Properties predicted by machine learning for known or invented materials (not simulated directly)

[ML-DFT (r2SCAN)] fcc platinum, dilute-limit Zr incorporation: ΔH_sol (elemental solute reference) = -4.37 eV